Estimated by a model fitted to DFT

Calculations on tetragonal Ta2Ni(110) covered by hexagonal Zr(0001) with surrogate r2SCAN+rVV10 yield a work of separation of 4.55 J/m2. Calculations on orthorhombic PdSi(011) covered by bcc Mo(110) with surrogate r2SCAN+rVV10 yield a work of separation of 3.69 J/m2. With surrogate r2SCAN+rVV10, we obtain for Fm-3m NaCl(110) on F-43m ZnSe(110) a work of separation of 0.68 J/m2. Calculations on cubic Mg2Sn(111) covered by hexagonal CdSe(0001)A with surrogate r2SCAN+rVV10 yield a work of separation of 0.82 J/m2. With surrogate r2SCAN+rVV10, we obtain for cubic Si(100) covered by orthorhombic V3B4(110) (remark: this method failed a lab check: work of separation) a work of separation of 2.69 J/m2. With surrogate r2SCAN+rVV10, we obtain for tetragonal Ca4Sb2O(001) covered by cubic CaS(100) a work of separation of 0.44 J/m2. Calculations on hexagonal CdSe(0001)A covered by bcc Cs(111) with surrogate r2SCAN+rVV10 (remark: this method failed a lab check: work of separation) yield a work of separation of 0.94 J/m2. Calculations on fcc Al(111) covered by trigonal Ag2F(01-11) with surrogate r2SCAN+rVV10 yield a work of separation of 2 J/m2.